Machine-learning estimates for materials that may not exist (not first-principles results):

ML-r2SCAN+rVV10 run on CaS(100)/Ba2PbO4(001) (remark: this method failed a lab check) finished: work of interfacial separation = 0.89 J m-2
ML-r2SCAN with HSE06 band edges run on NaHf2(AsO4)3 (R-3c), F on O's site, in the growth that favours it most (remark: further charges may be stable) finished: formation energy with the Fermi level at midgap = 1.17 eV